Neural-network predictions

- tetragonal elemental tin (Sn) (I4_1/amd), arsenic dissolved at low concentration: ML-DFT (r2SCAN) solution enthalpy referenced to the pure solute element 0.23 eV
- Na2SrU2O7 (I4/mmm): ML-r2SCAN+U bulk elastic modulus 100 GPa
- orthorhombic C4 Hf4 Zr1 (Pmm2): ML-DFT (r2SCAN) formation enthalpy -0.98 eV per atom
- a-Te–Y–O–N (37.1 at.% Te, 2 at.% Y, 28.6 at.% O and 32.3 at.% N): ML-DFT (r2SCAN) (remark: a learned potential made the glass) static dielectric constant 22.2